Machine-learning estimates, not calculations

estimated HSE06 predicts that a nearest-neighbor pair of a vacant Hf site and a P atom occupying an O site in polar orthorhombic HfO2 (Pca21) (remark: shallow levels aren't counted) has a +5/+3 ionization level above the VBM of 1.55 eV.